ML estimates (not simulated directly).

Calculations on MoMg₃O₆ (R-3, #148) with ML-HSE06 hybrid DFT yield an electronic permittivity of 4.00.
With ML-r2SCAN meta-GGA, we obtain for AlIr₂NbSr (I-4m2, #119) a formation energy of -0.65 eV/atom.
Calculations on V₉Mg₂SbAs₆ (P4/m, #83) with ML-HSE06 hybrid DFT yield an estimated band gap of 0.00 eV.
With ML-r2SCAN+rVV10, we obtain for Fm-3m BaTe(100) on Fm-3m SrS(100) (remark: this method failed a lab check) a work of separation of 0.52 J/m².
Calculations on amorphous B58Si25Te17 oxide with ML-r2SCAN+rVV10 (remark: a learned potential made the glass) yield a Young's modulus of 38.1 GPa.
Calculations on amorphous Nb₁₂Si₂₄B₅₂O₁₂ (at.%, mass density 2.638 g cm⁻³) with ML-r2SCAN+rVV10 (remark: a learned potential made the glass) yield a Young's modulus of 216 GPa.
Calculations on YPdF6 (R3) with ML-r2SCAN meta-GGA yield a formation energy of -2.87 eV/atom.
With ML-r2SCAN+rVV10 with HSE06 band edges, we obtain for La(111) in contact with Sn-terminated orthorhombic perovskite-type CaSnO₃(010) an electron barrier of 0.29 eV.
Calculations on InIrSr (C2/m, #12) with ML-r2SCAN meta-GGA yield a shear modulus of 25.7 GPa.
With ML-r2SCAN+rVV10, we obtain for the WNBr bilayer (space group No. 59) (remark: this method failed a lab check) a work of separation of 0.304 J/m².
With ML-r2SCAN+U and PBEsol+U, we obtain for NiMn₃Sn₂P₆O₂₄ (P1, #1) a static dielectric constant of 9.6.
With ML-r2SCAN meta-GGA, we obtain for Ag₃₃Mg₁₀Sr₁₀ (I4/mcm, #140) a plasma frequency of 3.40 eV.
Calculations on the neutral Vac_O defect in GaAuSiO₅ (P1, #1) (O-rich) with ML-r2SCAN meta-GGA yield a formation energy of 2.35 eV.
With ML-r2SCAN meta-GGA, we obtain for a (010)-oriented surface of O₂Pd (Immm, #71) a work function of 6.87 eV.
Calculations on In₂NiBa₆ (P2₁/c, #14) with ML-r2SCAN meta-GGA yield an estimated band gap of 0.00 eV.
With ML-r2SCAN meta-GGA, we obtain for La2Si4RuW5 (C2/m) a plasma frequency of 2.24 eV.
Calculations on HfRb₂Se₂S (C2/m, #12) with ML-r2SCAN+rVV10 yield an estimated band gap of 2.17 eV.
Calculations on a Sc₂Ca₂O₅/4H-SiC gate stack with ML-r2SCAN with hybrid band edges (remark: a learned potential made the glass; this method failed a lab check) yield an electron barrier of 0.12 eV.
With ML-r2SCAN+rVV10, we obtain for amorphous Ge₅₃As₁₈Se₂₃S₆ (at.%) (remark: a learned potential made the glass) a formation energy of 0.00 eV/atom.
With ML-r2SCAN+rVV10, we obtain for OLa5Bi6 (C2/m) a plasma frequency of 2.34 eV.
With ML-r2SCAN+rVV10, we obtain for amorphous Sb₂Se₂₅S₇₃ (at.%) (remark: a learned potential made the glass) a density of 2.66 g/cm³.
With ML-HSEsol, we obtain for ordered KBaNbTe₀.₁₂₅Se₃.₈₇₅ (P1, #1) an estimated band gap of 2.21 eV.
Calculations on La2Zn12Al5 (R-3m) with ML-r2SCAN meta-GGA yield a formation energy of -0.24 eV/atom.
Calculations on diffusion of interstitial Y in CuYCaS₃ (Pnma, #62) (ion charge: 1, path: the easiest) with ML-r2SCAN+rVV10 on a learned potential's paths yield a migration barrier of 1.54 eV.
With ML-r2SCAN meta-GGA, we obtain for TiCu on Si(111) an interface energy of -0.38 J/m².
Calculations on the LaN(100) [Fm-3m]/Mg₃Sb₂(10-11) [P-3m1] interface, fit 2 with ML-r2SCAN+rVV10 (remark: this method failed a lab check) yield a work of separation of 1.01 J/m².
With ML-DFT (PBEsol), we obtain for ordered Al₀.₈₁₂₅In₀.₁₈₇₅ (Pm-3m, #221) a phonon-limited resistivity at 300 K of 5.9 μΩ cm.
Calculations on Tl₂O₂ (Cmce, #64) with ML-HSE06 hybrid DFT yield an estimated band gap of 1.59 eV.
With ML-r2SCAN meta-GGA, we obtain for a (-111)-oriented surface of C₅H₉NO₆P₂S (P-1, #2) (from the bulk band edges) an ionization energy of 6.53 eV.
With ML-r2SCAN+rVV10, we obtain for Ta(110) in contact with CuAl2-type Mo₂B(101) (remark: this method failed a lab check) a work of separation of 5.25 J/m².
Calculations on amorphous Zn74Pb26 oxide with ML-r2SCAN+rVV10 (remark: a learned potential made the glass) yield a Young's modulus of 54 GPa.
With ML-r2SCAN+rVV10 with HSE06 band edges, we obtain for a Tl(0001) contact to 1L-SnSe (remark: this method failed a lab check) an electron barrier of 0.46 eV.